Bi3Gd4Yb2N2 [I4/mmm] by ML-r²SCAN+rVV10 => bulk modulus 68 GPa
GeAsSbTe glass (atomic ratio Ge:As:Sb:Te = 21:12:10:57) by ML-r²SCAN+D3 (remark: a learned potential made the glass) => estimated gap without tail states 1.0 eV